Estimates, from a fitted model

For each compound: ML-estimated band gap [electron volts]; ML-estimated room-temperature thermal conductivity [W m⁻¹ K⁻¹]
PbCu2SnSe4: 0.98 1.07
GeMnP2: 1.26 13.2
Ag2PtO2: 0.43 2.47
Cr0.25Mo0.75O2: 0.94 9.5
SnS0.39Se0.61: 0.94 1.09
Cl3O18Pb2Sb9Zn2: 3.13 1.05
SbAg2I3O11: 3.03 0.69
Na0.25Ag0.75I: 2.73 0.245
Ga2SnGeO6: 3.38 3.26
Tl2Zn3Te4: 1.39 0.75
Cd1.15In0.34Y1.36Sn0.15O4 (Fd-3m): 3.76 3.07
Na3Pd3Tl2F12: 2.15 1.06
MnSn0.8Pb0.2N2: 1.20 8.7
Rb4Mg(SiSe3)2: 2.89 0.59
CeMnSe2I: 2.02 1.01
Na0.1Rb0.9Ag2PS4: 2.94 0.424
Sb2Se2.6Te0.4: 0.63 0.77
Er0.08Au0.92Cl3: 1.91 1.23
BaTiSi2.2Ge0.8O9: 4.07 2.34
Se2N2O: 2.53 2.04
S5O: 2.67 1.96
TiNbN3: 1.34 7.9
Tl2S3 (C2/c): 1.65 0.78
Cu6PO5Br (F-43m): 2.52 1.16
F4LiSr: 3.28 2.24
Na3Sr3GaSb4: 0.91 1.01
Sr4Ga5CuSe12: 1.97 0.73
CsPbBr1.54Cl1.46: 2.58 0.351
Na1.99Eu0.01S: 2.33 6.1
NaFe0.9Bi0.1O2: 2.21 4.52
RbSrF3: 10.25 2.37
K0.94Cs0.06Se: 1.77 0.77